| formula | theory | remark | predicted optical band gap (Tauc) [eV] |
|---|---|---|---|
| a-Ti0.46Sr0.45Hf0.09O1.55 | ML-r²SCAN with HSE06's shift | a learned potential made the glass; this method failed a lab check | 4.6 |
| a-Ge0.81Zr0.19O2 | ML-r²SCAN with HSE06's shift | a learned potential made the glass; this method failed a lab check | 5.0 |
| amorphous 80.9SiO₂–6.2B₂O₃–6.2Al₂O₃–6.7TiO₂ (mol%) | ML-r²SCAN with HSE06's shift | a learned potential made the glass; this method failed a lab check | 4.9 |
| a-As0.05Sb0.69Te0.26 | ML-r²SCAN with HSE06's shift | a learned potential made the glass; this method failed a lab check | 0.3 |
| amorphous Mo44Nb29Ta27 oxide | ML-r²SCAN with HSE06's shift | a learned potential made the glass; this method failed a lab check | 4.0 |
| a-Hf0.41Zr0.27Si0.27P0.05O2.025 | ML-r²SCAN with HSE06's shift | a learned potential made the glass; this method failed a lab check | 5.5 |
| a-As0.14Sb0.21Te0.27S0.38 | ML-r²SCAN with HSE06's shift | a learned potential made the glass; this method failed a lab check | 1.0 |
| a-Zr0.83Ti0.12Hf0.05O2 | ML-r²SCAN with HSE06's shift | a learned potential made the glass; this method failed a lab check | 4.5 |
| a-Ge0.43Zr0.36Ta0.21O2.105 | ML-r²SCAN with HSE06's shift | a learned potential made the glass; this method failed a lab check | 5.1 |
| a-W0.51Al0.39B0.1O2.265 | ML-r²SCAN with HSE06's shift | a learned potential made the glass; this method failed a lab check | 4.3 |
| amorphous Al34Zr34Ta32 oxide | ML-r²SCAN with HSE06's shift | a learned potential made the glass; this method failed a lab check | 4.9 |
| a-Ge0.58Hf0.33Zr0.09O2 | ML-r²SCAN with HSE06's shift | a learned potential made the glass; this method failed a lab check | 5.0 |
| a-Si0.79Ba0.16Ga0.05O1.815 | ML-r²SCAN with HSE06's shift | a learned potential made the glass; this method failed a lab check | 6.3 |
| a-TaSiHfOxNy (Ta:Si:Hf = 61:21:18, O:N = 83:17) | ML-r²SCAN with HSE06's shift | a learned potential made the glass; this method failed a lab check | 3.9 |
| a-Sn0.72Si0.14Ga0.07In0.07O1.93 | ML-r²SCAN with HSE06's shift | a learned potential made the glass; this method failed a lab check | 2.5 |
| a-Ag0.13Ge0.28Se0.19S0.4 | ML-r²SCAN with HSE06's shift | a learned potential made the glass; this method failed a lab check | 1.5 |